Compound & Space group & Case & Method & Ionization potential [eV] \\
\hline
CdMgGe2Sb4 & I-4 & (100) surface & ML-r²SCAN & 4.7 \\
Zn$_{3}$O$_{2}$S (110) & Cmc2$_{1}$ & - & ML-r²SCAN & 6.4 \\
LaSi2P6 & Cmc21 & (010) surface & ML-r²SCAN & 5.0 \\
Sc$_{8}$UN$_{10}$ (151) & C2/m & - & ML-r²SCAN & 3.9 \\